Machine-learning estimates, not calculations

Within ML-r2SCAN+rVV10, P6/mmm SrAg5(10-10) on I-42d ZnSiAs2(100) (remark: this method failed a lab check: work of separation) is found to have a work of separation per unit area of 1.22 J m-2.
YGe (010) [Cmcm] on top of AuSn4 (001) [Ccce] was studied in ML-r2SCAN+rVV10, where its work of separation per unit area equals 1.5 J m-2.